Machine-learning estimates, not calculations

According to ML-predicted r2SCAN+rVV10, Pmmn CuTe(001) on C2/m CuAl(11-2) has a work of separation of 0.8 J/m².
According to ML-predicted r2SCAN+rVV10, YbHg(110) on a Ni₃Si(100) substrate has a work of separation of 3.27 J/m².
At the ML-predicted r2SCAN+rVV10 level, Ti₅Se₄(100) on an Yb(111) substrate shows a work of separation of 1.31 J/m².
At the ML-predicted r2SCAN+rVV10 level, BiInO₃(100) on a rhombohedral BaTiO₃(112̄0) substrate shows a work of separation of 2.26 J/m².
At the ML-predicted r2SCAN+rVV10 level, P42/mnm MoO2(101) on P63/mmc Hf2S(0001) shows a work of separation of 4.34 J/m².
According to ML-predicted r2SCAN+rVV10, C2/m Ni3Sn4(001) on I4/mcm Mo2B(001) has a work of separation of 3.86 J/m².
At the ML-predicted r2SCAN+rVV10 level, HoMg(110) on an AlP(110) substrate (remark: this method failed a lab check: work of separation) shows a work of separation of 2.22 J/m².
At the ML-predicted r2SCAN+rVV10 level, P6/mmm YSi2(10-10) on Fm-3m NdTe(100) shows a work of separation of 1.14 J/m².
At the ML-predicted r2SCAN+rVV10 level, TiIr₃(111) on a MgF₂(101) substrate (remark: this method failed a lab check: work of separation) shows a work of separation of 1.11 J/m².
At the ML-predicted r2SCAN+rVV10 level, Ta₅B₆(010) on a Ti₂AlC(0001) substrate shows a work of separation of 5.72 J/m².
According to ML-predicted r2SCAN+rVV10, Pm-3m ScAl3(110) on P-421m BaS3(001) (remark: this method failed a lab check: work of separation) has a work of separation of 2.37 J/m².
According to ML-predicted r2SCAN+rVV10, FeRh(100) on a MnPd(110) substrate has a work of separation of 3.43 J/m².
At the ML-predicted r2SCAN+rVV10 level, Au(110) on a HfIr₃(100) substrate shows a work of separation of 4.18 J/m².
At the ML-predicted r2SCAN+rVV10 level, LaMg(100) on a MgAl₂Se₄(0001) substrate (remark: this method failed a lab check: work of separation) shows a work of separation of 0.66 J/m².
According to ML-predicted r2SCAN+rVV10, ScAl₃(110) on a trigonal La₂O₃(011̄1) substrate (remark: this method failed a lab check: work of separation) has a work of separation of 1.18 J/m².
According to ML-predicted r2SCAN+rVV10, cubic LaAlO₃(110) on an orthorhombic CaSnO₃(010) substrate has a work of separation of 2.43 J/m².
At the ML-predicted r2SCAN+rVV10 level, Hf₅Te₄(110) on a Sb₂Te(0001) substrate shows a work of separation of 0.58 J/m².
According to ML-predicted r2SCAN+rVV10, TmIn₃(110) on a CaPtO₃(110) substrate (remark: this method failed a lab check: work of separation) has a work of separation of 3.94 J/m².
According to ML-predicted r2SCAN+rVV10, ZrGe₂(021) on an InP(110) substrate (remark: this method failed a lab check: work of separation) has a work of separation of 1.06 J/m².
According to ML-predicted r2SCAN+rVV10, P6/mmm ScB2(0001) on I4/mcm Fe2B(101) has a work of separation of 4.87 J/m².
At the ML-predicted r2SCAN+rVV10 level, WSi₂(101) covered by Os(0001) (remark: this method has passed no lab check, and failed one on pairs that react) shows a work of separation of 4.71 J/m².
At the ML-predicted r2SCAN+rVV10 level, Pd₃S(001) on a CuGaS₂(110) substrate (remark: this method failed a lab check: work of separation) shows a work of separation of 1.36 J/m².
At the ML-predicted r2SCAN+rVV10 level, NbGa₃(101) on a ScSi(010) substrate shows a work of separation of 2.22 J/m².
According to ML-predicted r2SCAN+rVV10, Sr₂NI(101̄1) on a CaF₂(110) substrate has a work of separation of 0.45 J/m².